Properties predicted by machine learning for materials that may not exist

Cd(0001) on LaScO3(001) (orthorhombic perovskite structure) | ML-r2SCAN+rVV10 with HSE06 band edges | n-type SBH: 2.39 eV
Cu(111) on Si3N4(0001) (β-silicon nitride structure) | ML-r2SCAN+rVV10 with HSE06 band edges | n-type SBH: 3.81 eV
Hf (0001) deposited on LaAlO<sub>3</sub> (10−10) | ML-r2SCAN+rVV10 with HSE06 band edges | n-type SBH: 1.23 eV
Mo(110) on TiO2-ended BaTiO3(001) (cubic perovskite structure) | ML-r2SCAN+rVV10 with HSE06 band edges | n-type SBH: -0.02 eV
Cu (001) deposited on CaO (001) | ML-r2SCAN+rVV10 with HSE06 band edges | n-type SBH: 2.62 eV
Zr(0001) on Si3N4(0001) (β-silicon nitride structure) | ML-r2SCAN+rVV10 with HSE06 band edges | n-type SBH: 3.37 eV
Cu (111) deposited on BeO (11−20) | ML-r2SCAN+rVV10 with HSE06 band edges | n-type SBH: 5.15 eV
CuPd (110) deposited on polar orthorhombic hafnia-type HfO<sub>2</sub> (210) | ML-r2SCAN+rVV10 with HSE06 band edges | n-type SBH: 3.07 eV
Pt (111) deposited on CeO<sub>2</sub> (110) | ML-r2SCAN+rVV10 with HSE06 band edges | n-type SBH: 1.20 eV
Pd (001) deposited on MgGa<sub>2</sub>O<sub>4</sub> (001) | ML-r2SCAN+rVV10 with HSE06 band edges | n-type SBH: 1.99 eV
Ir (001) deposited on β-gallia-type Ga<sub>2</sub>O<sub>3</sub> (010) | ML-r2SCAN+rVV10 with HSE06 band edges | n-type SBH: 1.25 eV
AgMg (110) deposited on MgTiO<sub>3</sub> (10−14) | ML-r2SCAN+rVV10 with HSE06 band edges | n-type SBH: 0.80 eV